{"formula": "BaO-ended BaZrO₃ (001)–Ir (111) interface", "xc": "ML-r2SCAN+rVV10 with HSE06 band edges", "electron barrier height [eV]": 2.52}
{"formula": "AgTi2ICl8", "sg": "P4/nnc", "xc": "ML-r2SCAN+U+rVV10", "predicted band-gap energy [eV]": 1.50}
{"formula": "SrPdAs2O7", "sg": "Imma", "case": "interstitial Pd", "xc": "ML-r2SCAN with HSE06 band edges", "remark": "further charges may be stable", "(+1/0) thermodynamic transition level above the valence band edge [eV]": 0.96}
{"formula": "2L-FeBr₂", "xc": "ML-r2SCAN+rVV10", "remark": "this method failed a lab check", "interfacial work of separation [J m-2]": 0.214}
{"formula": "Ba2 Ge1 Ir2 Si1", "sg": "P4mm, tetragonal", "xc": "ML-hybrid DFT (HSE06)", "predicted band-gap energy [eV]": 0.00}
{"formula": "ZrN (001)–Cu₃Au (111) interface", "xc": "ML-r2SCAN+rVV10", "remark": "this method failed a lab check", "ideal work of separation (W_sep) [J m-2]": 2.39}
{"formula": "La2 Mo1 O6", "sg": "I4₁/acd, tetragonal", "xc": "ML-hybrid DFT (HSE06)", "high-frequency dielectric constant ε_∞": 3.94}
{"formula": "Cr1 Ir1 Sb1", "sg": "Pnma, orthorhombic", "xc": "ML-DFT (r2SCAN)", "plasma frequency [eV]": 1.68}
{"formula": "MoO₂ (100)–Ni (111) interface", "xc": "ML-r2SCAN+rVV10", "remark": "this method failed a lab check", "ideal work of separation (W_sep) [J m-2]": 1.95}
{"formula": "Ta5Cu3Te4Pd6Rh", "sg": "C2/m", "xc": "ML-DFT (r2SCAN)", "plasma frequency [eV]": 2.18}
{"formula": "melt-quenched amorphous Co₂₀N₂₄Si₅₆ (2.552 g/cm3)", "xc": "ML-r2SCAN+rVV10", "remark": "a learned potential made the glass", "formation energy per atom [eV per atom]": -0.35}
{"formula": "amorphous Sr₀.₆Si₀.₄O₁.₀₂N₀.₂₅–In₂AsP interface", "xc": "ML-r2SCAN with hybrid band edges", "remark": "a learned potential made the glass; this method failed a lab check", "conduction band offset of Sr₀.₆Si₀.₄O₁.₀₂N₀.₂₅ with respect to In₂AsP [eV]": 2.77}
{"formula": "TiRh3", "sg": "Pm-3m", "xc": "ML-PBEsol with spin–orbit coupling", "intrinsic resistivity at 300 K [μΩ-cm]": 12.2}
{"formula": "Ag1 Au1 Ca4 N1", "sg": "Cmcm, orthorhombic", "xc": "ML-DFT (PBEsol)", "predicted band-gap energy [eV]": 0.00}
{"formula": "melt-quenched amorphous Ge₄₂In₃₉Se₁₉", "xc": "ML-r2SCAN with HSE06's shift", "remark": "a learned potential made the glass; this method failed a lab check", "predicted E_g (Tauc) [eV]": 0.28}
{"formula": "Co1 Ga1 Ni1 V1", "sg": "F4̄3m, cubic", "xc": "ML-DFT (r2SCAN)", "formation energy from the elements [eV per atom]": -0.29}
{"formula": "MgAl2SiN4", "sg": "P21", "case": "(001) surface", "xc": "ML-DFT (r2SCAN)", "ionisation energy [eV]": 5.24}
{"formula": "melt-quenched amorphous As₄₁Se₂₀Te₁₄Zr₂₅", "xc": "ML-DFT (r2SCAN)", "remark": "a learned potential made the glass", "ε(0)": 21.1}
{"formula": "Ag5 Al6 Ca3 Ge4 Mg2", "sg": "P3̄m1, trigonal", "xc": "ML-DFT (r2SCAN)", "predicted band-gap energy [eV]": 0.00}
{"formula": "SbOF3", "sg": "P-1", "xc": "ML-r2SCAN and r2SCAN+rVV10", "total (electronic + ionic) dielectric constant": 5.41}
{"formula": "melt-quenched amorphous In₀.₄₄Zn₀.₄₂Ge₀.₁₄O₁.₃₆", "xc": "ML-DFT (r2SCAN)", "remark": "a learned potential made the glass", "ε(0)": 13.9}
{"formula": "Bi2 Mg1 S4", "sg": "R3̄m, rhombohedral", "xc": "ML-r2SCAN+rVV10", "bulk modulus B_0 [GPa]": 39.4}
{"formula": "Au2 Mn2 Pt5 Zn2", "sg": "Pmmm, orthorhombic", "case": "(011) slab", "xc": "an ML model of the study of adsorption in HSE06+D4 (starting from r2SCAN's structures)", "Cl* adsorption energy ΔE_ads (hybrid DFT, HSE06+D4) [eV]": -1.30}
{"formula": "a-Al₄₂Zr₅₈", "xc": "ML-DFT (r2SCAN)", "remark": "a learned potential made the glass; the modulus is about 15% above a fully relaxed glass's", "Young's modulus E [GPa]": 106}
{"formula": "As1 Cd2 La2 O2 P1", "sg": "P4mm, tetragonal", "xc": "ML-DFT (PBEsol)", "bulk modulus B_0 [GPa]": 71}
{"formula": "Na3 Nb3 Rb6 S4 Se8", "sg": "R3̄m, rhombohedral", "xc": "ML-r2SCAN+rVV10", "electron band mass [m_0]": 2.18}
{"formula": "melt-quenched amorphous Al₀.₆₉Ca₀.₃₁O₁.₃₄₅", "xc": "ML-DFT (r2SCAN)", "remark": "a learned potential made the glass", "ε(0)": 9.6}
{"formula": "amorphous Te59W41 oxide", "xc": "ML-r2SCAN with HSE06's shift", "remark": "a learned potential made the glass; this method failed a lab check", "predicted E_g (Tauc) [eV]": 3.59}
{"formula": "melt-quenched amorphous Hf₄₀S₅₃Si₇", "xc": "ML-r2SCAN+rVV10", "remark": "a learned potential made the glass", "mass density [g/cm^3]": 8.32}
{"formula": "Ca1 F6 Ni1 Tl2", "sg": "Fm3̄m, cubic", "xc": "ML-DFT (r2SCAN)", "electron band mass [m_0]": 0.81}
{"formula": "C4 Co1 Li1 O4", "sg": "P4̄3m, cubic", "xc": "ML-DFT (r2SCAN)", "ε_elec from r2SCAN": 2.47}
{"formula": "interface of Al₀.₁₈₇₅Ga₀.₈₁₂₅As with GaAs₀.₃₇₅Sb₀.₆₂₅ (substrate: GaAs(110))", "xc": "ML-HSE06 with spin–orbit coupling", "remark": "this method failed a lab check", "conduction band offset of GaAs₀.₃₇₅Sb₀.₆₂₅ with respect to Al₀.₁₈₇₅Ga₀.₈₁₂₅As [eV]": -0.08}